# Learned estimates of DFT results (not first-principles results)

Q: What does ML-r²SCAN give for Sc3CoSi2 (Pnma)?
A: The intraband plasma frequency is 1.54 eV.

Q: What does ML-r²SCAN give for NdB2C2 (P4/mbm)?
A: The intraband plasma frequency is 5.17 eV.